compound  theory  remark  estimated E_Tauc [eV]
amorphous Ge6Te75S19  ML-r²SCAN with HSE06's shift  a learned potential made the glass; this method failed a lab check  0.59
zirconium tantalum hafnium oxide glass (Zr0.47Ta0.32Hf0.21O2.16)  ML-r²SCAN with HSE06's shift  a learned potential made the glass; this method failed a lab check  4.87
Al23.9La12Hf5.4O47N11.7 glass  ML-r²SCAN with HSE06's shift  a learned potential made the glass; this method failed a lab check  4.40
amorphous Si85N15 oxide  ML-r²SCAN with HSE06's shift  a learned potential made the glass; this method failed a lab check  6.55